Estimates, from a fitted model

# ML-estimated energy gap [eV]; ML-estimated formation enthalpy per atom [eV atom⁻¹]; ML-estimated atomic volume [Å³ per atom]; ML-estimated Debye temperature [K]
Sr2EuMoS6 = 1.15 -1.70 23.4 253
Ba0.8Ca0.2O = 4.19 -2.93 19.64 312
Ba4AlAgSe6 = 2.65 -1.80 29.8 201
Rb6FeS4 = 1.95 -1.19 33.3 169
ordered Ge0.5Si0.5Se2 = 2.35 -0.46 26.6 202
Ga0.2In0.8P = 1.62 -0.38 24.3 323
BiSeCl = 1.52 -0.67 27.4 149
AsPOs = 0.96 -0.43 15.64 470
MgCdTe2 = 2.37 -0.76 33.1 171
Rb9Tb6Dy3IrSe20 = 1.77 -1.80 30.1 196
Na2Ga2SiS6 = 3.64 -1.11 22.7 268
Zn5.91GaSn0.09O8 = 3.12 -1.88 11.71 438
In2Ag2SnSe6 = 1.30 -0.45 26.6 169
K2Co(SO4)2 = 4.03 -1.87 13.92 380
Na0.96Ag0.04GdS2 [#166] = 3.53 -2.04 23.1 287
Zn0.5Fe0.5S [#186] = 1.79 -0.78 19.27 307
Mo0.4Rh0.6F5 = 1.95 -1.98 13.59 231
Sb8Br2O11 = 2.86 -1.37 18.66 221
Zr2.86N3.23O0.77 = 2.47 -2.15 11.61 556
Ti4CdZn3O12 = 3.33 -2.65 10.70 516
CaHCl0.05Br0.95 = 5.27 -1.58 19.72 278
Te0.36MoSe1.64 = 1.44 -0.69 21.1 243
Tb4AlBiS9 = 1.99 -1.81 22.2 271
FeSe0.1S0.9 = 0.63 -0.52 15.94 306
ZnHg3S4 [Pmn21] = 1.17 -0.41 23.7 191
Sr2NbGaS6 = 1.83 -1.59 22.5 286
Pb0.84Sr0.16Se = 0.63 -0.75 29.0 180
Nd0.08Er0.92AsO4 = 5.64 -2.72 13.06 433
Cs1.94Rb0.06ZrBr6 = 3.59 -1.96 35.7 127
Cu2HgSiO4 = 1.62 -1.43 12.28 300
Ni1.614Fe1.076Al0.16O4 = 1.79 -1.56 9.93 532
Co4Te8SeSb2 = 0.11 -0.24 23.4 235